Surrogate-model predictions

1. ZrHfO₄ in Pc, Mn–La complex (MnHf–LaHf), alloy in an ordered configuration: ML-HSE06 (remark: shallow levels aren't counted) transition level above valence band (0/-1) 1.22 eV
2. ZnGaInO₄ in P2/m, Zr–S complex (ZrZn–SO), alloy in an ordered configuration: surrogate HSE06 binding energy (positive if they attract) (Fermi level at the valence band's top) -2.03 eV
3. α-Al₂O₃ in R3̄c, Fe–Ca complex (Feᵢ–Ca_Al): surrogate HSE06 binding energy (positive if they attract) (Fermi level at the conduction band's bottom) 0.33 eV
4. h-BN, Sc–Mg complex (ScB–MgB): ML-HSE06 binding energy (positive if they attract) (Mg_B(-1) + Sc_B(0) → Mg_B–Sc_B(-1)) 0.4 eV
5. molybdenite (MoS₂) in P6₃/mmc, Na–La complex (Naᵢ–La_Mo): estimated HSE06 binding energy (positive if they attract) (between neutral defects) 1.69 eV
6. wurtzite GaN in P6₃mc, La–As complex (LaGa–AsN): surrogate HSE06 binding energy (positive if they attract) (between neutral defects) -0.29 eV
7. tetragonal ZrO₂ in P4₂/nmc, Zr-vacancy-assisted migration of Zr-site Ca, q = -6: ML-estimated r²SCAN migration barrier 2.96 eV
8. wurtzite BeO in P63mc, Cu on Be's site next to Ti on Be's site: surrogate HSE06 (remark: shallow levels aren't counted) transition level above valence band (-1/-3) 9.05 eV
9. β-Ga2O3 in C2/m, Ta on Ga's site next to Ti on Ga's site: surrogate HSE06 binding energy (positive if they attract) (Ta_Ga(+2) + Ti_Ga(+1) → Ta_Ga–Ti_Ga(+3)) -0.61 eV
10. α-Ge, K–K complex (Kᵢ–K_Ge): ML-estimated HSE06 binding energy (positive if they attract) (K_Ge(0) + K_i(+1) → K_Ge–K_i(+1)) 0.59 eV
11. diamond cubic Si in Fd3̄m, F–Be complex (Fᵢ–Beᵢ): ML-HSE06 (remark: shallow levels aren't counted) transition level above valence band (+1/-1) 1.04 eV
12. Mo in Im-3m, H migration by the vacancy mechanism, bcc, on Mo's site, paired with a vacancy of Mo: ML-estimated r²SCAN migration barrier 0.89 eV